Estimates, from a fitted model

# ML-estimated Young's modulus [GPa]; ML-estimated Debye characteristic temperature [kelvin]; ML-estimated thermal conductivity [W/m·K]; ML-estimated bulk modulus [gigapascals]; ML-estimated formation energy [eV per atom]
gadolinium cobalt oxide GdCoO3: 240 463 5.6 180 -2.59
Ti2SnSi (space group P63/mmc): 160 415 21 120 -0.59
YVGa5 intermetallic: 160 378 24 90 -0.41
O0.9Se0.1: 17 200 2.3 8 0.00
Ti0.87Ta0.13B: 450 808 48 220 -0.92
Hf2.36Ge2Sn0.64: 170 297 8 130 -0.67
niobium telluride Nb1.11Te1.89: 72 190 2.3 49 -0.54
tantalum hafnium carbide Ta0.7Hf0.3C: 502 582 38 310 -0.88
Hf2Zr3C2N3: 420 554 45 250 -1.65
Zr3Nd2C2N3: 290 502 15 180 -1.50
Ti6Fe7 intermetallic: 230 502 42 180 -0.22
SrH2O2: 48 337 8 32 -2.01
rhombohedral La0.68Ho0.32 intermetallic (space group R-3m): 44 154 9 32 -0.05
hafnium copper carbide HfCu0.174C0.696: 280 402 19 200 -0.92
W0.7Co2.3 intermetallic: 340 459 12 260 -0.04
Cu0.04Rh0.96: 340 475 120 260 0.02
Ta0.8V0.2C: 505 610 26 330 -0.69
NbZnCSb: 150 311 14 120 -0.25
Fe0.96Ni0.04 intermetallic: 190 453 64 150 0.02
Zr7H6N4Zn: 220 501 18 160 -1.14
Sm2SrFe2Se7: 62 221 1.0 54 -1.45